Estimates, from a fitted model

Columns: ML-estimated Young's modulus [GPa]; ML-estimated Debye temperature θ_D [kelvin]; ML-estimated shear modulus [GPa]; ML-estimated thermal conductivity [W/m·K]; ML-estimated average volume per atom [Å³/atom]
O9Rb2Zr4 | 150, 439, 56, 2.9, 15.21
Ag2Se0.04S0.96 | 28, 147, 11, 0.30, 19.16
Fe3SeTeZr2 | 130, 303, 49, 4.3, 17.24
CoOs | 400, 431, 160, 66, 12.43
Lu2Cr2C3 | 220, 411, 90, 9, 12.64
Yb1.26Tl0.74Si2O7 | 150, 424, 56, 3.6, 12.75
Ca4MoO8Pd | 130, 444, 52, 1.8, 12.95
CaLuZrTiC5N | 250, 534, 100, 12, 12.23